* BaSn2Te3 (C2/c): ML-r2SCAN+rVV10 and r2SCAN mean longitudinal polar phonon 13 meV
* ScAlTeO6 (P-31c): ML-r²SCAN mean longitudinal polar phonon 81 meV
* TiV2O7 (Pa-3, No. 205): ML-r²SCAN mean longitudinal polar phonon 83 meV
* Sm2Hg2TiO7 (P-421m, No. 113): ML-r²SCAN mean longitudinal polar phonon 51 meV
* YTeO3(NO3) (Cmce, No. 64): ML-r2SCAN+rVV10 and r2SCAN mean longitudinal polar phonon 52 meV
* SnSeTe (P3m1, No. 156): ML-r2SCAN+rVV10 and r2SCAN mean longitudinal polar phonon 21 meV
* Ba2Sb2O7 (Fd-3m, No. 227): ML-r²SCAN mean longitudinal polar phonon 59 meV
* ordered Hf0.5Zr0.5O2 (C2/m, No. 12): ML-r²SCAN mean longitudinal polar phonon 79 meV
* Li9NSe3 (Pm-3m, No. 221): ML-r²SCAN mean longitudinal polar phonon 45 meV
* Ca2TiSiN4 (P23, No. 195): ML-r²SCAN mean longitudinal polar phonon 68 meV
* TiGa(PO4)3 (R3c, No. 161): ML-r²SCAN mean longitudinal polar phonon 80 meV
* ScInGa17N19 (Cmmm, No. 65): ML-r²SCAN mean longitudinal polar phonon 83 meV